Machine-learning estimates, not calculations

With ML-estimated DFT-HSE06, we obtain for Hf-site Lu paired with Hf-site Mn (Lu<sub>Hf</sub>–Mn<sub>Hf</sub>) in baddeleyite-type hafnium(IV) oxide a binding energy for neutral defects (> 0 is attractive) of 0.99 eV.